tetragonal Sn2HgMgAs4 (I-4), H substitutional on As (H_As)
functional: ML-HSE06
remark: further charges may be stable
(0/-) defect level above the top of the valence band: 0.51 eV

MnAsSe (P21/c), (100) surface
functional: an ML model of the study of adsorption in HSE06 (starting from r²SCAN's structures)
C adsorption energy (HSE06): 4.11 eV